# Predictions of a model fitted to DFT for real and hypothetical materials

According to ML-HSE06, the (1 1 0) facet of DyTaO3 (space group C2/m) (from the bulk band edges) (remark: 4f levels left out) has an ionization potential of 3.71 eV.
At the ML-r2SCAN with HSE06 band edges level, the YRh5/Si(111) interface, with interfacial Zn (remark: this method failed a lab check) shows an electron injection barrier of 0.59 eV.
At the ML-r²SCAN level, the Sc/AlP(110) interface shows an interface energy of -1.84 J m⁻².
According to ML-r²SCAN, the (0 0 1) facet of Cr8Pd (space group I4/mmm) has a surface energy γ of 2.08 J m⁻².
At the ML-r2SCAN+rVV10 level, a-Si0.61Al0.2Ti0.19O1.405N0.33 (remark: a learned potential made the glass) shows a mass density of 2.81 g/cm^3.
According to ML-r2SCAN with hybrid band edges, the SiGe–a-Fe2O3 interface (remark: a learned potential made the glass; this method failed a lab check) has a conduction-edge offset (Fe2O3 relative to SiGe) of 0.81 eV.
At the ML-r²SCAN level, PdNp3Se6 (space group P6322) shows a G-modulus of 23.7 GPa.
According to ML-r²SCAN, CsRe4O12 (space group Im-3m) has a G-modulus of 146 GPa.